Approximate values from a learned model for possibly hypothetical materials

formula  symmetry  method  remark  highest zone-center phonon frequency [cm-1]
cubic TaRhSrBaO6  F-43m  ML-r²SCAN  without LO-TO splitting  849